Surrogate-model predictions

ML-estimated r2SCAN+rVV10 gives ZrSi (111) [Cmcm] deposited on Co₂B (101) [I4/mcm] an interface separation energy of 3.7 J m⁻².